Approximate values: calculated results with some random noise added.

[approximate r2SCAN+rVV10 with HSE06 band edges] The electron barrier from MoTe2 into WSeTe for WSeTe on MoTe2 is 0.4 eV.
We report the approximate r2SCAN+rVV10 with HSE06 band edges electron barrier from ZrSe2 into MgI2 for a vertical magnesium iodide/zirconium diselenide heterostructure of monolayers as 2.32 eV.
In approximate r2SCAN+rVV10 with HSE06 band edges, the electron barrier from MgAl2S4 into HfS2 associated with a vertical hafnium disulfide/magnesium thioaluminate heterostructure of monolayers is about -2.29 eV.
Based on approximate r2SCAN+rVV10 with HSE06 band edges, the electron barrier from TeO2 into GaSe for a vertical gallium selenide/tellurium dioxide heterostructure of monolayers is estimated at -0.47 eV.
If approximate r2SCAN+rVV10 with HSE06 band edges is used for a vertical In2Se3-oct/germanium selenide heterostructure of monolayers (remark: unreliable, as it has next to no gap), the resulting electron barrier from GeSe into In2Se3-oct is about -2.10 eV.
Checked the approximate r2SCAN+rVV10 with HSE06 band edges electron barrier from GaS into Bi2Te2Se for a vertical Bi2Te2Se/gallium(II) sulfide heterostructure of monolayers and got -1.9 eV.
